{"compound": "Sr₃SnO(111) (Pm-3m)/MgTe₂O₅(001) (Pbcn)", "method": "ML-r2SCAN+rVV10 with HSE06 band edges", "remark": "this method failed a lab check", "Schottky barrier Φn [eV]": 1.3}
{"compound": "Pt₂Si(112) (I4/mmm)/KN₃(101) (I4/mcm)", "method": "ML-r2SCAN+rVV10 with HSE06 band edges", "remark": "this method failed a lab check", "Schottky barrier Φn [eV]": 3.2}
{"compound": "ZrN(100) (Fm-3m)/Sc₂Si₂O₇(110) (C2/m)", "method": "ML-r2SCAN+rVV10 with HSE06 band edges", "remark": "this method failed a lab check", "Schottky barrier Φn [eV]": 1.0}
{"compound": "ScAs(100) (Fm-3m)/CaSc₂O₄(001) (Pnma)", "method": "ML-r2SCAN+rVV10 with HSE06 band edges", "remark": "this method failed a lab check", "Schottky barrier Φn [eV]": 1.7}
{"compound": "YP(100) (Fm-3m)/NaBr(100) (Fm-3m)", "method": "ML-r2SCAN+rVV10 with HSE06 band edges", "remark": "this method failed a lab check", "Schottky barrier Φn [eV]": 2.0}
{"compound": "CuS₂(100) (Pa-3)/InF₃(0001) (R-3c)", "method": "ML-r2SCAN+rVV10 with HSE06 band edges", "remark": "this method failed a lab check", "Schottky barrier Φn [eV]": 1.7}
{"compound": "PdTe₂(0001) (P-3m1)/SrCO₃(101) (Pnma)", "method": "ML-r2SCAN+rVV10 with HSE06 band edges", "remark": "this method failed a lab check", "Schottky barrier Φn [eV]": 4.1}
{"compound": "TaB₂(10-12) (P6/mmm)/AlN(10-10) (P6₃mc)", "method": "ML-r2SCAN+rVV10 with HSE06 band edges", "remark": "this method failed a lab check", "Schottky barrier Φn [eV]": 2.6}
{"compound": "TbMg(110) (Pm-3m)/BaHfN₂(001) (P4/nmm)", "method": "ML-r2SCAN+rVV10 with HSE06 band edges", "remark": "this method failed a lab check; 4f levels left out", "Schottky barrier Φn [eV]": 0.3}
{"compound": "Fm-3m NbN(100) on Fm-3m Li3Sb(110), fit 2", "method": "ML-r2SCAN+rVV10 with HSE06 band edges", "remark": "this method failed a lab check", "Schottky barrier Φn [eV]": 0.6}
{"compound": "Cu(100) (Fm-3m)/KSnAs(10-10) (P6₃mc)", "method": "ML-r2SCAN+rVV10 with HSE06 band edges", "remark": "this method failed a lab check", "Schottky barrier Φn [eV]": 0.8}
{"compound": "HfN(100) (Fm-3m)/Mg₂Sn(111) (Fm-3m)", "method": "ML-r2SCAN+rVV10 with HSE06 band edges", "remark": "this method failed a lab check", "Schottky barrier Φn [eV]": -0.2}
{"compound": "Pm-3m CoGa(111) on R-3c Al2O3(0001)", "method": "ML-r2SCAN+rVV10 with HSE06 band edges", "remark": "this method failed a lab check", "Schottky barrier Φn [eV]": 4.5}
{"compound": "Fm-3m TiN(100) on Pnma ScAlO3(100)", "method": "ML-r2SCAN+rVV10 with HSE06 band edges", "remark": "this method failed a lab check", "Schottky barrier Φn [eV]": 1.9}
{"compound": "Nb₃Te(100) (Pm-3n)/Ge(111) (Fd-3m)", "method": "ML-r2SCAN+rVV10 with HSE06 band edges", "remark": "this method failed a lab check", "Schottky barrier Φn [eV]": 0.6}
{"compound": "NbC(100) (Fm-3m)/La₂O₃(0001) (P-3m1)", "method": "ML-r2SCAN+rVV10 with HSE06 band edges", "remark": "this method failed a lab check", "Schottky barrier Φn [eV]": 1.9}
{"compound": "Nb₃Sn(111) (Pm-3n)/SiSe₂(100) (Ibam)", "method": "ML-r2SCAN+rVV10 with HSE06 band edges", "remark": "this method failed a lab check", "Schottky barrier Φn [eV]": 1.2}
{"compound": "BaAg₅(0001) (P6/mmm)/AgYTe₂(100) (P-42₁m)", "method": "ML-r2SCAN+rVV10 with HSE06 band edges", "remark": "this method failed a lab check", "Schottky barrier Φn [eV]": 0.7}
{"compound": "Mn₂Au(001) (I4/mmm)/RbNdS₂(0001) (R-3m)", "method": "ML-r2SCAN+rVV10 with HSE06 band edges", "remark": "this method failed a lab check; 4f levels left out", "Schottky barrier Φn [eV]": 2.8}
{"compound": "LaPd₃(110) (Pm-3m)/Sb₂Se₃(100) (Pnma)", "method": "ML-r2SCAN+rVV10 with HSE06 band edges", "remark": "this method failed a lab check", "Schottky barrier Φn [eV]": 0.6}
{"compound": "Fd-3m LaPt2(110) on R-3m Tl2O(0001)", "method": "ML-r2SCAN+rVV10 with HSE06 band edges", "remark": "this method failed a lab check", "Schottky barrier Φn [eV]": -0.2}
{"compound": "Pt₂Si(101) (I4/mmm)/CaMg₂As₂(10-11) (P-3m1)", "method": "ML-r2SCAN+rVV10 with HSE06 band edges", "remark": "this method failed a lab check", "Schottky barrier Φn [eV]": 1.1}
{"compound": "NbRu(101) (P4/mmm)/CaCO₃(10-14) (R-3c), fit 3", "method": "ML-r2SCAN+rVV10 with HSE06 band edges", "remark": "this method failed a lab check", "Schottky barrier Φn [eV]": 2.8}
{"compound": "InTe(111) (Fm-3m)/As₂Se₃(010) (P2₁/c)", "method": "ML-r2SCAN+rVV10 with HSE06 band edges", "remark": "this method failed a lab check", "Schottky barrier Φn [eV]": 0.8}